Surrogate-model predictions

ML-predicted r²SCAN+rVV10 predicts that Cu(111) (Fm-3m) deposited on NbP(101) (I4₁md) has a work of separation of 3 J/m².
ML-predicted r²SCAN+rVV10 gives TiC(100) (Fm-3m) deposited on HfO₂(111) (Fm-3m) (remark: this method failed a lab check: work of separation) a work of separation of 1.1 J/m².
ML-predicted r²SCAN+rVV10 gives P212121 Ag2SiO3(011) on I-42m Cu2CdSiTe4(110) a work of separation of 1.2 J/m².
ML-predicted r²SCAN+rVV10 gives RbCl(100) (Fm-3m) deposited on K₃AuO(100) (Pm-3m) a work of separation of 0.2 J/m².
ML-predicted r²SCAN+rVV10 predicts that Be(0001) on a Co2Si-type Ni₂Si(101) substrate (remark: this method has passed no lab check, and failed one on pairs that react) has a work of separation of 3.4 J/m².
ML-predicted r²SCAN+rVV10 gives SnO(001) (P4/nmm) deposited on SmSF(001) (P4/nmm) a work of separation of 0.6 J/m².
ML-predicted r²SCAN+rVV10 gives Hf(0001) (P6₃/mmc) deposited on CdSe(0001)A (P6₃mc) (remark: this method failed a lab check: work of separation) a work of separation of 2.6 J/m².
ML-predicted r²SCAN+rVV10 predicts that Pnma Co2Si(001) on P42/mnm ZnF2(101) (remark: this method failed a lab check: work of separation) has a work of separation of 1 J/m².
ML-predicted r²SCAN+rVV10 gives BaNbO₃(111) (Pm-3m) deposited on BaPdS₂(010) (Cmcm) (remark: this method failed a lab check: work of separation) a work of separation of 1.9 J/m².
ML-predicted r²SCAN+rVV10 gives NbP(001) (I4₁md) deposited on Pm(0001) (P6₃/mmc) a work of separation of 3.3 J/m².
ML-predicted r²SCAN+rVV10 predicts that LaCuO₃(11-20) (R-3c) deposited on CuGaS₂(110) (I-42d) (remark: this method failed a lab check: work of separation) has a work of separation of 1.5 J/m².
ML-predicted r²SCAN+rVV10 predicts that Cr(110) on RuB2(210) (ruthenium diboride structure) (remark: this method has passed no lab check, and failed one on pairs that react) has a work of separation of 3.9 J/m².